Rough figures, taken from calculations and perturbed at random

monoclinic HfO2 (P21/c), La on Hf's site next to Sc on Hf's site by approximate hybrid DFT (HSE06) → binding energy (positive if they attract) (Fermi level at the conduction band's bottom) 0.02 eV
wurtzite gallium nitride, diffusion of the Ca_Ga-V_Ga complex, q = -4 by approximate hybrid DFT (HSE06) (remark: The guest and the vacancy have formal charges of one sign, so they may repel, and be kept together only by the definition) → migration barrier (within the (0 0 1) plane) 2.16 eV
β-silicon nitride, H interstitial migration, q = +1 by approximate DFT (r2SCAN) → migration barrier (along [0 0 1]) 0.93 eV
4H-silicon carbide (P6₃mc), complex formed by a Mg atom occupying a Si lattice site and a Ga atom occupying a Si lattice site by approximate hybrid DFT (HSE06) → transition level above valence band (0/-1) 1.26 eV
cubic diamond (carbon), complex formed by P on a lattice site and P on a lattice site by approximate hybrid DFT (HSE06) (remark: P_C–P_C(-2) has rearranged away from the named sites; the host may rearrange around P_C–P_C(-2)) → binding energy (positive if they attract) (P_C(0) + P_C(0) + 2 e⁻ → P_C–P_C(-2)) 3.56 eV
diamond cubic silicon, complex formed by a Ni interstitial defect and S on a lattice site by approximate hybrid DFT (HSE06) (remark: S_Si–Ni_i(-1) has rearranged away from the named sites) → transition level above valence band (0/-1) 0.73 eV
cubic boron arsenide (F4̄3m), complex formed by a H interstitial defect and a Si atom occupying an As lattice site by approximate hybrid DFT (HSE06) → binding energy (positive if they attract) (Fermi level at the conduction band's bottom) -0.65 eV
alpha-aluminum oxide, complex formed by a La atom occupying an Al lattice site and a C atom occupying an O lattice site by approximate hybrid DFT (HSE06) (remark: C_O–La_Al(-2) has rearranged away from the named sites) → transition level below conduction band (-1/-2) 2.96 eV